# Neural-network predictions (not first-principles results)

With ML-r²SCAN, we obtain for Ta3Zn on amorphous Al2O3 (remark: a learned potential made the glass; this method failed a lab check) an effective work function of 3.91 eV. With ML-r²SCAN, we obtain for a-ZrO<sub>2</sub> with a Be<sub>3</sub>Ru overlayer (remark: a learned potential made the glass; this method failed a lab check) an effective work function of 3.76 eV. Calculations on crystalline Zn on amorphous SiO2 with ML-r²SCAN (remark: a learned potential made the glass; this method failed a lab check) yield an effective work function of 4.16 eV. Calculations on a-HfSiO<sub>4</sub> with a crystalline W<sub>3</sub>Al overlayer, interfacial oxygen 7 nm⁻² with ML-r²SCAN (remark: a learned potential made the glass; this method failed a lab check) yield an effective work function of 4.55 eV. With ML-r²SCAN, we obtain for crystalline Nb3Ca on amorphous HfO2 with 2 O/nm² between them (remark: a learned potential made the glass; this method failed a lab check) an effective work function of 3.44 eV. With ML-r²SCAN, we obtain for a-HfSiO<sub>4</sub> with a crystalline HfNbN<sub>2</sub> overlayer (remark: a learned potential made the glass; this method failed a lab check) an effective work function of 4.84 eV. With ML-r²SCAN, we obtain for a-HfO<sub>2</sub> with an OsTi overlayer, interfacial oxygen 7 nm⁻² (remark: a learned potential made the glass; this method failed a lab check) an effective work function of 4.06 eV. Calculations on NiTa on amorphous Al2O3 with 4.5 O/nm² between them with ML-r²SCAN (remark: a learned potential made the glass; this method failed a lab check) yield an effective work function of 4.34 eV. Calculations on a-SiO<sub>2</sub> with an Y<sub>3</sub>Zr overlayer with ML-r²SCAN (remark: a learned potential made the glass; this method failed a lab check) yield an effective work function of 3.23 eV. With ML-r²SCAN, we obtain for Cu3Ru on amorphous Al2O3 (remark: a learned potential made the glass; this method failed a lab check) an effective work function of 4.15 eV. Calculations on Tc3Mo on amorphous ZrO2 with ML-r²SCAN (remark: a learned potential made the glass; this method failed a lab check) yield an effective work function of 4.17 eV. Calculations on a-Al<sub>2</sub>O<sub>3</sub> with a Tl<sub>3</sub>Rh overlayer with ML-r²SCAN (remark: a learned potential made the glass; this method failed a lab check) yield an effective work function of 3.80 eV. With ML-r²SCAN, we obtain for a-Al<sub>2</sub>O<sub>3</sub> with a Ru<sub>3</sub>Fe overlayer (remark: a learned potential made the glass; this method failed a lab check) an effective work function of 4.55 eV. Calculations on a-HfSiO<sub>4</sub> with an AuTa overlayer with ML-r²SCAN (remark: a learned potential made the glass; this method failed a lab check) yield an effective work function of 4.47 eV. With ML-r²SCAN, we obtain for CaMo on amorphous SiO2 (remark: a learned potential made the glass; this method failed a lab check) an effective work function of 3.02 eV. With ML-r²SCAN, we obtain for a-ZrO<sub>2</sub> with a largely disordered Mo<sub>3</sub>Ca overlayer, interfacial oxygen 2 nm⁻² (remark: a learned potential made the glass; this method failed a lab check) an effective work function of 3.55 eV. Calculations on a-HfO<sub>2</sub> with a BaCo overlayer with ML-r²SCAN (remark: a learned potential made the glass; this method failed a lab check) yield an effective work function of 3.27 eV. With ML-r²SCAN, we obtain for a-Al<sub>2</sub>O<sub>3</sub> with a SbTa overlayer, interfacial oxygen 4.5 nm⁻² (remark: a learned potential made the glass; this method failed a lab check) an effective work function of 4.89 eV. Calculations on CoCu on amorphous ZrO2 with ML-r²SCAN (remark: a learned potential made the glass; this method failed a lab check) yield an effective work function of 4.16 eV. Calculations on a-HfO<sub>2</sub> with a crystalline WRu overlayer with ML-r²SCAN (remark: a learned potential made the glass; this method failed a lab check) yield an effective work function of 4.23 eV. Calculations on a-Al<sub>2</sub>O<sub>3</sub> with a Tc<sub>3</sub>Cu overlayer, interfacial oxygen 2 nm⁻² with ML-r²SCAN (remark: a learned potential made the glass; this method failed a lab check) yield an effective work function of 4.54 eV. Calculations on a-HfO<sub>2</sub> with a SrTi overlayer with ML-r²SCAN (remark: a learned potential made the glass; this method failed a lab check) yield an effective work function of 3.26 eV. With ML-r²SCAN, we obtain for a-ZrO<sub>2</sub> with a PbMo overlayer (remark: a learned potential made the glass; this method failed a lab check) an effective work function of 4.20 eV. With ML-r²SCAN, we obtain for a-ZrO<sub>2</sub> with a largely disordered BeNb overlayer, interfacial oxygen 4.5 nm⁻² (remark: a learned potential made the glass; this method failed a lab check) an effective work function of 3.73 eV.